ML-r²SCAN gives RaMgAl4O8 (space group Imm2, no. 44) a predicted least direct gap of 5.25 eV.

ML-HSE predicts that CrVHfO6 (space group P4_2nm, no. 102) has a predicted least direct gap of 2.13 eV.

ML-HSE predicts that CuP4S3Br (space group P-1) has a predicted least direct gap of 2.92 eV.

ML-HSE predicts that K2Li14Hf3O14 (space group Immm, no. 71) has a predicted least direct gap of 6.09 eV.

ML-HSE predicts that Na4Sc2Tl6Si5Te16 (space group P-1) has a predicted least direct gap of 1.76 eV.

ML-HSE predicts that MgIn4SiP6 (space group P2_1, no. 4) has a predicted least direct gap of 2.02 eV.

ML-HSE predicts that Ba3Pu2O5S2 (space group I4/mmm, no. 139) has a predicted least direct gap of 2.52 eV.

ML-HSE predicts that Sr2GeO2Te2 (space group P21/m) has a predicted least direct gap of 1.85 eV.

ML-HSE gives C13H22SeSi2 (space group P-1, no. 2) a predicted least direct gap of 4.12 eV.

ML-r²SCAN gives Au8TaO4(AsO4)7 (space group C2, no. 5) a predicted least direct gap of 1.91 eV.

ML-HSE gives ordered Mg0.5Hg0.5CaTe2 (space group I-42m, no. 121) a predicted least direct gap of 2.11 eV.

ML-HSE gives Rb2AgBr3Cl (space group Amm2) a predicted least direct gap of 1.36 eV.

ML-HSE gives Sr6SbAsPN (space group P2_1, no. 4) a predicted least direct gap of 1.59 eV.

ML-GGA-PBEsol predicts that K2CeSi3O9 (space group P6_3/m, no. 176) has a predicted least direct gap of 1.83 eV.

ML-HSE predicts that K2In2Ge2Te5S3 (space group P-421m) has a predicted least direct gap of 1.96 eV.

ML-r2SCAN+U predicts that Ba2CrSnO6 (space group C2/m, no. 12) has a predicted least direct gap of 0.58 eV.

ML-r2SCAN+U predicts that Na2GeTe3O8 (space group R-3, no. 148) has a predicted least direct gap of 3.52 eV.

ML-r²SCAN predicts that Cd2AlCr3Se8 (space group P21) has a predicted least direct gap of 1.19 eV.

ML-HSE gives yttrium scandate (YScO3) (space group Pnma, no. 62) a predicted least direct gap of 6.36 eV.

ML-HSE predicts that Cs2CaAt2Cl2 (space group I4/mmm) has a predicted least direct gap of 4.57 eV.

ML-HSE predicts that ordered Mg0.5Hg0.5GeTe2 (space group I-42m, no. 121) has a predicted least direct gap of 1.03 eV.

ML-HSE gives Cs2LiGdHF5 (space group Amm2, no. 38) a predicted least direct gap of 6.28 eV.

ML-HSE gives La2AlCdCuSe7 (space group Cmc21) a predicted least direct gap of 0.81 eV.

ML-r2SCAN+rVV10 predicts that Sc2Te2Pb2SeO14 (space group R-3m, no. 166) has a predicted least direct gap of 2.67 eV.

ML-r²SCAN gives Sr2UO2(AsO4)2 (space group P-1, no. 2) a predicted least direct gap of 2.56 eV.

ML-HSE06+D3 predicts that Be3SeTe2 (space group Cc, no. 9) has a predicted least direct gap of 3.26 eV.

ML-HSE predicts that CASN (CaAlSiN3) (space group Cc, no. 9) has a predicted least direct gap of 5.03 eV.

ML-HSE gives Ba4NiB4F22 (space group I4/mmm, no. 139) a predicted least direct gap of 6.71 eV.

ML-HSE gives CsNa2GdCl6 (space group P2_1, no. 4) a predicted least direct gap of 6.19 eV.

ML-HSE predicts that As2F3 (space group C2/c) has a predicted least direct gap of 2.81 eV.

ML-r²SCAN gives KLiMnSe2 (space group I-4m2, no. 119) a predicted least direct gap of 2.60 eV.

ML-r2SCAN+rVV10 predicts that In8CuH14S4BrN2 (space group R3m) has a predicted least direct gap of 1.16 eV.